K₂Zn₂(SeO₄)₃ (space group P2₁3) by ML-r2SCAN shifted to the HSE06 gap → n at 589 nm 1.72
magnesium tantalum vanadium oxide (Mg₂TaVO₆) (space group P2₁/c) by ML-r2SCAN+U shifted to the HSE06 gap → n at 589 nm 2.12